Output of a DFT surrogate for possibly hypothetical materials

Bi6NiSc (C2/m, monoclinic) by ML-r²SCAN+rVV10 -> root-mean-square Fermi velocity 4.52 ×10⁵ m/s
LaZnGa4 (Cmcm) by ML-r2SCAN -> N(EF) 0.346 per eV per atom
BiSnTa6 (Pm-3, cubic) by ML-r2SCAN -> stiffness matrix element C12 122 GPa
Be6S8Zr (P-3m1, trigonal) by ML-HSE06 -> predicted minimum direct band gap 2.11 eV
La2Hf2O7(110) [Fd-3m] on a ZnAs(010) [Pbca] substrate by ML-r²SCAN+rVV10 -> shortest interfacial contact distance 1.90 angstrom
Rh5SbZr2 (P21/c, monoclinic) by ML-r2SCAN -> net magnetization 0.000 μ_B/atom
Al4Co2GaP (I4/mmm, tetragonal) by ML-r2SCAN -> ωp,max 3.59 eV
Br6LiRb2Ti (C2/m, monoclinic) by ML-r²SCAN+U+rVV10 shifted to the HSE06 gap -> predicted E_onset − Eg 0.349 eV
Al2KNbO6 (C2/m, monoclinic) by ML-r2SCAN -> frequency of the strongest IR mode 651 cm^-1
Ca2N2O2U (I4/mmm, tetragonal) by ML-HSE06 -> predicted band gap including spin-orbit coupling 1.98 eV
Co6Ge6V (Immm, orthorhombic) by ML-r2SCAN -> wavelength of the reflectance dip 466 nm
CaMn3Al9 (C2/m) by ML-r2SCAN -> crystal binding energy relative to isolated atoms 3.62 eV/atom
Cu3La2Sn6 (Cmcm, orthorhombic) by ML-r2SCAN -> σ_abs/V for a small spherical nanoparticle in water at λ = 400–700 nm 13.1 μm²/μm³
B3O7SrY (Cmm2, orthorhombic) by ML-r2SCAN -> maximum squared thickness-shear coupling factor 2.9 %
glassy bismuth tantalum silicon oxide (Ta/(Bi+Ta+Si) = 0.27, Si/(Bi+Ta+Si) = 0.1) by ML-r²SCAN with HSE06's shift (remark: a learned potential made the glass; this method failed a lab check) -> optical constant n at 633 nm 2.248
AcGdMgO6 (P312, trigonal) by ML-r²SCAN shifted to the HSE06 gap -> long-wavelength refractive index 1.91
Bi3GaTe6 (P21/c, monoclinic) by ML-HSE06 -> optical anisotropy Δn 0.644
BF4O (I-42m, tetragonal) by ML-r²SCAN shifted to the HSE06 gap -> refractive index at 589 nm for light polarized along c 1.51
Y2MoO3(TeO3)3 (P-1) by ML-HSE06 -> below-gap reflectance 0.118
CuLa2Pt2 (C2/m, monoclinic) by ML-r2SCAN -> spectral reflectance R(λ) at 550 nm 45.0 %
As4GeSi2 (I-42m, tetragonal) by ML-r2SCAN -> predicted dE_g/d ln V 3.24 eV
BiIn2Pt9 (P4/mmm, tetragonal) by ML-r2SCAN -> stiffness matrix element C44 66.7 GPa
CaOSeZn (Cmc21, orthorhombic) by ML-r²SCAN shifted to the HSE06 gap -> Abbe number 17.5
BaNiSn (C2/m, monoclinic) by ML-r2SCAN -> lowest plasma frequency ωp 1.87 eV
HfLa3Na3S8 (R-3m, rhombohedral) by ML-r2SCAN -> CB1–CB2 separation 0.12 eV
AlFe6Mn (Cmmm, orthorhombic) by ML-r2SCAN -> volume dependence of the magnetic moment, ∂ln m/∂ln V 0.78
MgNiO8Rh4 (Fd-3m, cubic), at 300 K by ML-r2SCAN -> κL at 100 nm grain size 16.5 W/(m K)
Al3AuHf4 (Pmm2, orthorhombic) by ML-r2SCAN -> formation energy with SOC -0.45 eV/atom
Mg2O4Sn (P4122, tetragonal) by ML-HSE06 -> electronic polarisability 7.8 Å³ per formula unit
Ni2PtSr (R-3m, rhombohedral) by ML-r2SCAN -> Im ε_inter at ħω = 1.5 eV 19.3
O6SnTeZn (P-31c, trigonal) by ML-r²SCAN shifted to the HSE06 gap -> birefringence Δn at long wavelengths 0.040
BiCF13Mg3 (P42/nmc, tetragonal) by ML-r2SCAN -> highest LO phonon frequency at Γ 1181 cm^-1